Neural-network predictions for materials that may not exist (not first-principles results)

With ML-DFT (r2SCAN), we obtain for an amorphous SiO2/HfO2 gate stack with 50% Ac–50% Zr oxide dipole layer (remark: a learned potential made the glass; this method failed a lab check; the HfO2 is largely crystalline) a threshold voltage shift ΔVth of -0.408 V.

With ML-DFT (r2SCAN), we obtain for a-H0.42Zr0.3Al0.28 (ρ = 2.321 g/cm³) (remark: a learned potential made the glass) a static k value of 16.7.

Calculations on a vacant Na site (Va_{Na}) in Na3LiSe2 (P-4m2, tetragonal) (under the most favorable growth conditions for the defect) with ML-r2SCAN+rVV10 with HSE06 band edges (remark: further charges may be stable) yield a midgap formation energy of 0.30 eV.

Calculations on FrRbTl2Cr4O16 (P-1, triclinic) with ML-DFT (r2SCAN) yield a valence-band hole effective mass of 9.8 mₑ.

Calculations on CuFeSn2 (Cmcm, orthorhombic) with ML-DFT (r2SCAN) yield a ΔEf of 0.16 eV atom⁻¹.

With ML-r2SCAN+D3, we obtain for a-As0.44Se0.42Sb0.07Si0.07 (remark: a learned potential made the glass) a formation energy E_f of -0.06 eV atom⁻¹.

Calculations on the (110) surface of PtSi2O6 (C2/c) with ML-DFT (r2SCAN) yield an E_vac − E_VBM of 6.93 eV.

With ML-r2SCAN+rVV10, we obtain for a-Na0.9Al0.1O0.6 (remark: a learned potential made the glass) a ρ of 2.83 g/cm³.